InxGa1−xAs (x = 0.9375)/In0.125Al0.75Ga0.125As0.875P0.125 grown on InP(001) was studied in ML-HSE06 + spin-orbit coupling (remark: this method failed a lab check), where its valence band offset of In0.9375Ga0.0625As with respect to In0.125Al0.75Ga0.125As0.875P0.125 equals 0.42 eV.
Within ML-r2SCAN+rVV10, melt-quenched amorphous 48.4SiO2-46.3HfO2-5.3Al2O3 (mol%) (remark: a learned potential made the glass) is found to have a Young's modulus of 94 GPa.
Within ML-DFT-r2SCAN, the amorphous HfO2/crystalline TiMoN2 interface (remark: a learned potential made the glass) is found to have a work of separation with slabs frozen at the interface geometry of 2.01 J/m^2.
Within ML-DFT-r2SCAN, the (001) surface plane of Zn2Ag2ThS5 (C2/m) is found to have an ionization potential of 5.60 eV.
An interstitial P atom in AlN (aluminum nitride) (P63mc) was studied in an ML model of the study of a defect (r2SCAN, against HSE06's band edges) (remark: further charges may be stable), where its E_f(defect) at EF = (EV + EC)/2 for the most favorable chemical potentials equals 7.73 eV.
I4/mmm WSi2(001) on Pmn21 TaIrTe4(001) was studied in ML-r2SCAN+rVV10 (remark: this method failed a lab check), where its work per unit area to separate the interface into two free surfaces equals 0.74 J/m^2.
Co5SiP2 (P4/nmm) was studied in ML-r2SCAN+rVV10, where its free-carrier plasma frequency equals 3.09 eV.
Zn4OTe3 (P-43m) was studied in ML-DFT-HSE06, where its formation energy from the elements equals -0.58 eV/atom.